MgNiN in I4_1md, No. 109 by ML-DFT-r2SCAN → DOS at the Fermi level 0.361 per eV per atom